Surrogate-model predictions

{"formula": "P4/mmm MnPt(101)/R3̄m Ti₅Al₂C₃(0001) interface", "xc": "ML-predicted r²SCAN+rVV10", "work of separation W_sep [J/m^2]": 4.26}
{"formula": "Fm3̄m NdTe(100)/P6₃mc ZnO(101̄0) interface", "xc": "ML-predicted r²SCAN+rVV10", "remark": "this method failed a lab check: work of separation", "work of separation W_sep [J/m^2]": 1.3}
{"formula": "NiAl(110) on top of Ti-terminated PbTiO₃(100) (tetragonal perovskite structure)", "xc": "ML-predicted r²SCAN+rVV10", "remark": "this method failed a lab check: a work of adhesion's change between two substrates", "work of separation W_sep [J/m^2]": 1.61}
{"formula": "P4/mmm CoPt(001)/I4/mmm In(110) interface", "xc": "ML-predicted r²SCAN+rVV10", "work of separation W_sep [J/m^2]": 2.88}
{"formula": "I4̄ Ni₃P(110)/F4̄3m AlSb(110) interface", "xc": "ML-predicted r²SCAN+rVV10", "remark": "this method failed a lab check: work of separation", "work of separation W_sep [J/m^2]": 1.66}
{"formula": "Pm3̄m YMg(110)/P4₂/mnm MoO₂(001) interface", "xc": "ML-predicted r²SCAN+rVV10", "work of separation W_sep [J/m^2]": 2.81}
{"formula": "Fm3̄m Pb(111)/P6/mmm YSi₂(112̄0) interface", "xc": "ML-predicted r²SCAN+rVV10", "work of separation W_sep [J/m^2]": 1}
{"formula": "Fm-3m LaBi(100) on Pnma SrY2O4(001)", "xc": "ML-predicted r²SCAN+rVV10", "remark": "this method failed a lab check: work of separation", "work of separation W_sep [J/m^2]": 1.01}
{"formula": "Pm3̄m SmRh(111)/Im3̄m Li(110) interface", "xc": "ML-predicted r²SCAN+rVV10", "work of separation W_sep [J/m^2]": 2.02}
{"formula": "P-3m1 SnSe2(0001) on Pbam Pb3O4(100)", "xc": "ML-predicted r²SCAN+rVV10", "work of separation W_sep [J/m^2]": 0.24}
{"formula": "Re(0001) on top of NaTaO₃(120) (orthorhombic perovskite structure)", "xc": "ML-predicted r²SCAN+rVV10", "remark": "this method failed a lab check: a work of adhesion's change between two substrates", "work of separation W_sep [J/m^2]": 1.21}
{"formula": "C2/c Cu₆Sn₅(100)/R3̄ Mo₃Te₄(011̄2) interface", "xc": "ML-predicted r²SCAN+rVV10", "work of separation W_sep [J/m^2]": 0.94}
{"formula": "Fd3̄m YPt₂(100)/P4/nmm HfSiS(001) interface", "xc": "ML-predicted r²SCAN+rVV10", "work of separation W_sep [J/m^2]": 1.38}
{"formula": "Fm3̄m KCl(100)/P3₁21 BeF₂(101̄1) interface", "xc": "ML-predicted r²SCAN+rVV10", "work of separation W_sep [J/m^2]": 0.44}
{"formula": "Fm3̄m BaF₂(110)/R3̄m B₆P(101̄1) interface", "xc": "ML-predicted r²SCAN+rVV10", "work of separation W_sep [J/m^2]": 1.6}
{"formula": "Fm3̄m ScS(100)/Fm3̄m AgBr(100) interface", "xc": "ML-predicted r²SCAN+rVV10", "remark": "this method failed a lab check: work of separation", "work of separation W_sep [J/m^2]": 1.04}
{"formula": "Pm3̄m RuAl(110)/Fm3̄m NaI(100) interface", "xc": "ML-predicted r²SCAN+rVV10", "remark": "this method failed a lab check: work of separation", "work of separation W_sep [J/m^2]": 0.57}
{"formula": "Cmc2₁ Ag₂GeS₃(110)/Fm3̄m RbCl(100) interface", "xc": "ML-predicted r²SCAN+rVV10", "work of separation W_sep [J/m^2]": 0.26}
{"formula": "Fd3̄m MgCu₂(100)/P4₃2₁2 ZnP₂(001) interface", "xc": "ML-predicted r²SCAN+rVV10", "remark": "this method failed a lab check: work of separation", "work of separation W_sep [J/m^2]": 1.82}
{"formula": "I4/mmm NbPd₃(001)/Pnma La₂TiO₅(100) interface", "xc": "ML-predicted r²SCAN+rVV10", "remark": "this method failed a lab check: work of separation", "work of separation W_sep [J/m^2]": 2.56}
{"formula": "Pnma IrGe(001)/P6₃/mmc Ti₃Al(202̄1) interface", "xc": "ML-predicted r²SCAN+rVV10", "work of separation W_sep [J/m^2]": 3.93}
{"formula": "I4/m Ta₄N₅(100)/Immm V₃B₄(110) interface", "xc": "ML-predicted r²SCAN+rVV10", "work of separation W_sep [J/m^2]": 3.36}
{"formula": "Fm3̄m YP(100)/Pnma CaZrO₃(010) interface", "xc": "ML-predicted r²SCAN+rVV10", "remark": "this method failed a lab check: work of separation", "work of separation W_sep [J/m^2]": 1.91}
{"formula": "P4/mbm Nb₃B₂(111)/I4̄2d AgInSe₂(110) interface", "xc": "ML-predicted r²SCAN+rVV10", "remark": "this method failed a lab check: work of separation", "work of separation W_sep [J/m^2]": 2.57}